Estimated by a model fitted to DFT

surrogate r2SCAN+rVV10 run on Pt2Ge3 (100) (Pnma) grown on discandium carbide (01-11) (P-3m1) finished: work of separation (WoS) = 3.33 J m-2
surrogate r2SCAN+rVV10 run on magnesium cyanamide (01-12) (R-3m) grown on disilicon dinitride oxide (110) (Cmc21) finished: work of separation (WoS) = 1.34 J m-2